Estimates for ideal, clean interfaces

According to surrogate r2SCAN+rVV10, P63/mmc Tm(10-10) on Pm-3m VTc(100) has a work per unit area to separate the interface into two free surfaces of 3.91 J m-2.